# Machine-learning estimates for known or invented materials (not first-principles results)

compound & space group & case & functional & remark & result \\
\hline
amorphous Ge39S43Te18 & - & - & ML-r2SCAN & a learned potential made the glass & static dielectric constant 12.7 \\
platinum vanadium selenide Pt$_{15}$VSe$_{16}$ & Fmm2, orthorhombic & (1 0 1) face & ML-r2SCAN+rVV10 & - & ionization energy 5.39 eV \\
Zr-Zn-Al compound Zr$_2$Zn$_3$Al & Pmm2, orthorhombic & - & ML-r2SCAN & - & estimated band gap 0.00 eV \\
Co-Ir-Au compound Co$_2$IrAu$_2$ & I4/mmm, tetragonal & (1 1 0) face & ML-r2SCAN & - & surface energy 1.40 J/m2 \\
indium aluminum oxide InAlO$_3$ & P6$_3$/mmc, hexagonal & substitutional silicon on the aluminum site & ML-r2SCAN with HSE06 band edges & further charges may be stable & transition level above valence band (+1/0) 4.03 eV \\
trigonal SiO$_2$(10$\bar{1}$0)/cubic SrTe(100) heterojunction & - & - & ML-r2SCAN+rVV10 with HSE06 band edges & - & valence offset (film less substrate) -3.72 eV \\
rubidium sodium osmium telluride Rb$_3$Na$_2$OsTe$_6$ & C2/m, monoclinic & - & ML-HSE06 & - & estimated band gap 0.15 eV \\
Ca$_2$ZrSiO$_6$ & R3, rhombohedral & substitutional vanadium on the zirconium site & ML-r2SCAN with HSE06 band edges & further charges may be stable & transition level above valence band (0/-1) 3.41 eV \\
uranium nickel boride U$_2$Ni$_{21}$B$_6$ & Fm$\bar{3}$m, cubic & - & ML-r2SCAN & - & bulk modulus 232 GPa \\
amorphous AlLaO3 on InGaAs2 & - & - & ML-r2SCAN with hybrid band edges & a learned potential made the glass; this method failed a lab check & electron barrier 3.02 eV \\
1L-MoSSe (S side down) on a NiTe$_2$ electrode & - & - & ML-r2SCAN+rVV10 with HSE06 band edges & this method failed a lab check & electron barrier 0.40 eV \\
C$_{14}$H$_7$LiO$_8$ & P$\bar{1}$, triclinic & - & ML-r2SCAN+rVV10 & - & hole mass 9.0 m_e \\
Ca-Au-Sn compound Ca$_2$Au$_3$Sn$_2$ & R$\bar{3}$m, rhombohedral & - & ML-r2SCAN & - & plasma frequency 3.98 eV \\
orthorhombic YF$_3$(010) on trigonal CaI$_2$(0001) & - & - & ML-r2SCAN+rVV10 & this method failed a lab check & work of separation 0.21 J/m² \\
Ca8IrPt2C & P2/m & - & ML-r2SCAN & - & plasma frequency 2.47 eV \\
Lu3Pt5 & Cmcm & (310) surface & ML-r2SCAN+rVV10 & - & work function 4.03 eV \\
La2HfO4 & Cm & - & ML-r2SCAN & - & estimated band gap 0.09 eV \\
glassy P$_{50}$Te$_5$Se$_{45}$ (at.%) & - & - & ML-r2SCAN with HSE06's shift & a learned potential made the glass; this method failed a lab check & estimated Tauc gap 1.46 eV \\
Sr$_3$GeO$_5$ & P4/ncc, tetragonal & substitutional lithium on the strontium site & ML-HSE06 & further charges may be stable & transition level above valence band (0/-1) 0.91 eV \\
CsSbO(OH)$_4$ & P$\bar{1}$, triclinic & - & ML-r2SCAN & - & static dielectric constant 6.29 \\
In$_{0.875}$Al$_{0.0625}$Ga$_{0.0625}$P–Mg$_{0.75}$Hg$_{0.25}$Se heterointerface, pseudomorphic on InP(001) & - & - & ML-HSE06+SOC & this method failed a lab check & electron barrier from the first layer into the second -0.01 eV \\
orthorhombic AlGaN$_2$(010) [wurtzite (10-10)] on rock-salt KF(100) & - & - & ML-r2SCAN+rVV10 & this method failed a lab check & work of separation 0.73 J/m² \\
amorphous Co73Ta11Zr16 & - & - & ML-r2SCAN & a learned potential made the glass & density 9.67 g/cm³ \\
Ga$_{0.125}$Al$_{0.875}$N–ZnO heterointerface, pseudomorphic on In$_{0.0625}$Ga$_{0.9375}$N(10$\bar{1}$0) & - & - & ML-HSE06+SOC & this method failed a lab check & hole barrier from the first layer into the second -0.47 eV \\